* RaCa3S4 [P6_3/mmc]: ML-r²SCAN+rVV10 T_Debye 343 K
* Pd4ZnIn [C2/m]: ML-r²SCAN T_Debye 264 K
* CoCrC2 [P63/mmc]: ML-r²SCAN T_Debye 778 K
* Cs2H2GeV4O14 [P-1]: ML-r²SCAN T_Debye 268 K